Output of a DFT surrogate (not calculations).

ML-r2SCAN gives α-Ga₂O₃(0001) covered by YPt₃ an interface energy of 0.1 J/m².
ML-r2SCAN predicts that Ga₂AsSb(001) covered by ScNi₂ has an interface energy of 0.2 J/m².
ML-r2SCAN predicts that BeTe(110) covered by ScPd has an interface energy of -0.1 J/m².
ML-r2SCAN gives ZnTe(110) covered by Nb₃Pt an interface energy of 1.1 J/m².
ML-r2SCAN gives HfRh3 on H-terminated diamond(001) an interface energy of 2.2 J/m².
ML-r2SCAN predicts that MgGa2 on O-terminated diamond(001) has an interface energy of -3.8 J/m².
ML-r2SCAN gives Ge(111) covered by K an interface energy of 0.0 J/m².
ML-r2SCAN predicts that CdZnTe₂(001) covered by YB₂ has an interface energy of 0.3 J/m².
ML-r2SCAN gives InGaP₂(001) covered by PdSn₄ an interface energy of 0.6 J/m².
ML-r2SCAN gives Ge(111) covered by TaSi₂ an interface energy of 1.7 J/m².
ML-r2SCAN predicts that 4H-SiC(000-1) covered by RhSi has an interface energy of 1.8 J/m².
ML-r2SCAN gives CdSe(000-1) covered by VB₂ an interface energy of 1.4 J/m².
ML-r2SCAN predicts that TaB2 on GaP(001) has an interface energy of 1.1 J/m².
ML-r2SCAN predicts that Hf2Si on AlGaN2(0001) has an interface energy of -0.6 J/m².
ML-r2SCAN predicts that InAlP₂(110) covered by Cu₂As has an interface energy of 0.5 J/m².
ML-r2SCAN gives GaP(110) covered by CuTe an interface energy of 0.6 J/m².
ML-r2SCAN predicts that Si(111) covered by Mo₂N, with Ga segregation has an interface energy of 0.8 J/m².
ML-r2SCAN predicts that GaN(10-10) covered by BaGe has an interface energy of 1.1 J/m².
ML-r2SCAN predicts that AlN(0001) covered by RuGa has an interface energy of 2.2 J/m².
ML-r2SCAN gives InGaAs₂(110) covered by Sc₃Si₅ an interface energy of 0.2 J/m².
ML-r2SCAN gives ScIr2 on ZnTe(110) an interface energy of 0.5 J/m².
ML-r2SCAN predicts that BeTe(001) covered by TiB₂ has an interface energy of 2.2 J/m².
ML-r2SCAN predicts that CdSe(10-10) covered by Be has an interface energy of 1.4 J/m².
ML-r2SCAN predicts that Fe2As on In2AsP(110) has an interface energy of 1.5 J/m².